Estimates from a network trained on simulations (not simulated directly):

- amorphous Ta72Si23Hf5 oxide: ML-r2SCAN (remark: a learned potential made the glass) low-frequency dielectric constant 13.5